Wherever a method is named below, the value is a machine-learned estimate of what it would give, not a calculation or measurement. Some random noise has been added.

For the relaxed interfacial work of separation for W(110) on Fe2P-type Pd₂Si(0001) with C at a coverage of 3/4 ML trapped beneath the film (remark: this method has passed no lab check, and failed one on pairs that react), the ML-r²SCAN+rVV10 value is 2.5 J/m².
The ML-HSE06 hybrid DFT value of the binding energy (positive if they attract) (between neutral defects) for a Zn atom occupying a Sr lattice site complexed with a Be atom occupying a Ti lattice site in antiferrodistortive strontium titanium oxide is 0.8 eV.
Within the ML-r2SCAN meta-GGA approximation, the energy of segregation (dopant at the optimal interface site minus dopant in the semiconductor) for the Be-on-Si substitution at the junction of Hf₅Ge₃ and Si(110) (remark: an idealized interface) takes the value about -2.03 eV.
This section concerns the complex formed by an interstitial tantalum atom and barium incorporated on the germanium sublattice in zinc-blende Si0.5Ge0.5 (ordered alloy), whose binding energy (energy released on pairing) for neutral pair from neutral constituents in ML-HSE06 hybrid DFT is 2.61 eV.
With ML-r2SCAN meta-GGA, the relaxed separation energy per unit area for the interface between Pb(001) and anti-rutile-type Ti₂N(111) containing N impurities at 2.1e14 cm⁻² (remark: not checked against measurements) is 0.3 J/m².
Q: What is the ML-HSE06 hybrid DFT pairing energy (positive = bound) for neutral pair from neutral constituents for Cu at the W position complexed with O at an interstitial site (Cu(W)–O(i)) in 2H-tungsten disulfide? A: 0.8 eV.
Note on Mo at an interstitial site at the plane of contact between Co and SiGe(110) (remark: an idealized interface): bulk-to-interface transfer energy (dopant energy at the best interface site minus that in the semiconductor) with ML-r2SCAN meta-GGA is -3.0 eV.
Our ML-HSE06 hybrid DFT estimate of the E_b for neutral pair from neutral constituents (energy released on pairing) for iron replacing gallium complexed with antimony replacing nitrogen in wurtzite gallium nitride is 2.2 eV.
Note on a single F interstitial at the interface between SiO₂ and SiGe₃(001) (remark: an idealized interface; a learned potential made the glass): segregation energy (minimum dopant energy over interface sites minus its energy within the semiconductor) with ML-r2SCAN meta-GGA is -1.2 eV.
